## CsCu3O2 (space group R-3m), Cl(O) defect
ML-r²SCAN with HSE06 band edges results
remark: further charges may be stable
(1+/0) defect level above the top of the valence band: 1.27 eV

## EuMgGe (space group Pnma)
ML-r2SCAN meta-GGA results
K0: 47.8 GPa

## In2GeP (space group Cmcm), (010) surface
an ML model of the study of adsorption in HSE06 (starting from r²SCAN's structures) results
S adsorption energy (HSE06): -0.43 eV

## silicon titanium magnesium oxynitride glass (Ti/(Si+Ti+Mg) = 0.17, Mg/(Si+Ti+Mg) = 0.05, N/(N+O) = 0.39)
ML-r2SCAN meta-GGA results
remark: a learned potential made the glass
estimated Eg including tail states: 1.93 eV

## Se15H11RhO4S (space group P-1)
ML-r²SCAN+rVV10 results
formation enthalpy: -0.40 eV/atom

## yttrium zirconium oxynitride glass (Zr/(Y+Zr) = 0.15, N/(N+O) = 0.1)
ML-r²SCAN with HSE06's shift results
remark: a learned potential made the glass; this method failed a lab check
estimated Tauc gap energy ET: 3.86 eV

## Pb6SnO6(BO3)2 (space group Cmcm)
ML-r²SCAN+rVV10 results
modulus of rigidity: 22.9 GPa

## Sc2GaAs3 (space group I-4m2)
ML-GW (G₀W₀@r²SCAN) results
estimated band gap Eg: 0.50 eV

## RbNdS2 (space group R-3m)
ML-r²SCAN+rVV10 results
remark: without LO-TO splitting
highest optical phonon frequency at Γ: 263 cm-1

## VB2 on a ZnO(000-1) substrate
ML-r²SCAN with HSE06 band edges results
remark: this method failed a lab check
Ec − EF at the interface: -0.06 eV

## amorphous Ge17Sb7Se76
ML-r²SCAN+D3 results
remark: a learned potential made the glass
energy of formation per atom: -0.10 eV/atom

## Sr2La4Hf2MoO15 (space group R-3c)
ML-r2SCAN meta-GGA results
orientation-averaged linear expansion coefficient α(300 K): 10.6 ×10⁻⁶ K⁻¹